To the reader: each result here is what a machine-learned model estimates the named functional would give, not a calculation or measurement. Some random noise has been added.

The ML-predicted r2SCAN value of the segregation energy (minimum dopant energy over interface sites minus its energy within the semiconductor) for P at a site normally held by Ge at the interface of Ge(111) with an overlayer of ZrSi2 (remark: an idealized interface) is -1.7 eV.
Next is the Hf_i defect where amorphous Tm0.7Al0.3O0.91N0.39 meets SiGe3(001) (remark: an idealized interface; a learned potential made the glass), where ML-predicted r2SCAN puts the segregation energy (dopant energy at the best interface site minus that inside the semiconductor) at -7.8 eV.
The predicted complex binding energy (sum of the two neutral formation energies minus that of the neutral pair) for one Ru atom in an interstitial position and Se at a site normally held by C in adjacent positions in the SiC (F-43m) lattice, using ML-predicted HSE06, is about 0.0 eV.
Next is Hf0.5Zr0.5O2 in hafnia's polar orthorhombic form, with Hf and Zr in alternate (001) planes containing an interstitial O atom and a single Cd atom replacing Hf as nearest neighbours, where ML-predicted HSE06 puts the pair binding energy (energy of the isolated neutral defects minus that of the neutral pair) at 0.5 eV.
For a film of TiN(001) on tungsten carbide-type TaN(10-10) with 7.1 O atoms per square nanometre at the interface (remark: this method has passed no lab check, and failed one on pairs that react), the ML-predicted r2SCAN+rVV10 interfacial work of separation (both surfaces relaxed, impurity retained by the one that binds it more strongly) is 1.46 J/m2.
At the ML-predicted HSE06 level, the binding energy (separated minus paired, all defects neutral) for a vacancy left by a missing La atom as a nearest neighbour of Y on the La sublattice in LaAlO3 (R-3c) is -0.4 eV.
Going by ML-predicted r2SCAN, the work of separation (relaxed separated slabs minus the joined interface, per unit area, with the impurity on its preferred side) for Pd(111) on baddeleyite-type ZrO2(-111) with 12.8 C atoms per square nanometre between them (remark: not checked against measurements) should be about 0.54 J/m².
Q: What is the ML-predicted HSE06 association energy (energy released on pairing, with all species neutral) for Fe at an interstitial site and one Y atom in place of a host Si atom in adjacent positions in the SiGe lattice? A: about 1.77 eV.
ML-predicted HSE06 | the defect in Ge (Fd-3m) made by adding interstitial Au to the vacancy-centred Be4V cluster | capture energy (drop in energy on adding one neutral interstitial to the neutral cluster) | 4.60 eV
Next is substitutional C at an interface site in the amorphous Sc2O3/Si3Ge(001) stack (remark: an idealized interface; a learned potential made the glass), where ML-predicted r2SCAN puts the segregation energy (energy change on moving the dopant from inside the semiconductor to its most stable interface site) at -1.3 eV.
The ML-predicted HSE06 result for the total cluster binding energy of a complex of one vacancy and one Bi and two As on adjoining lattice sites in germanium (remark: all defects neutral) is about 4.7 eV.
